Compound, Symmetry, Method, Remark, Result
"In₀.₁₈₇₅Al₀.₈₁₂₅As₀.₆₈₇₅Sb₀.₃₁₂₅/AlAs₀.₁₂₅Sb₀.₈₇₅, pseudomorphic on GaAs₀.₁₈₇₅Sb₀.₈₁₂₅(001)", -, ML-HSE06 + spin-orbit coupling, this method failed a lab check, Ev(In₀.₁₈₇₅Al₀.₈₁₂₅As₀.₆₈₇₅Sb₀.₃₁₂₅) - Ev(AlAs₀.₁₂₅Sb₀.₈₇₅) -0.2 eV
K5CrCd12Te16, P21, ML-r²SCAN+rVV10, -, ΔEf -0.7 eV per atom